Estimates, from a fitted model

For each compound: ML-estimated shear modulus [GPa]; ML-estimated room-temperature thermal conductivity [W/mK]; ML-estimated bulk modulus K [gigapascals]; ML-estimated formation enthalpy [eV/atom]; ML-estimated atomic volume [Å³]
Mg3As1.5N0.5: 45.6 3.08 67 -0.79 18.8
TaNb0.98Sb0.02Cr2O8: 110 3.25 180 -2.7 10.9
ReRu3: 207 70 330 -0.09 13.8
La0.97Bi0.03Ni1.9As2 (I4/mmm): 50.1 12.5 90 -0.9 17.1
Ba0.92Ni4Sb8.88Sn3.12: 42.8 13.6 79 -0.32 23
ScCrF6: 43.3 4.52 50 -3.6 14.8
CaGe2MgO6: 62 5.4 110 -2.6 11.7
Cr2NO8Ta: 71 3.65 120 -2.1 11.3
MgV: 41.0 30.7 74 0.12 17.5
orthorhombic Ce2Co3Ge6 (Cmcm, no. 63): 57 5.9 110 -0.59 17.4
AlBi0.1As0.9: 39.8 16.7 72 -0.52 23
hexagonal LuMg2 (P63/mmc, no. 194): 26.8 23.8 48 -0.09 25
AgCe2HO3: 40.5 1.99 90 -2.6 14.8
C2MgO6Sr: 40.4 3.14 80 -2.4 11.3
Nd2BaRh2S7: 39.0 1.31 80 -1.6 21
NbMn0.05Cr1.95: 79 23.5 230 -0.03 14.1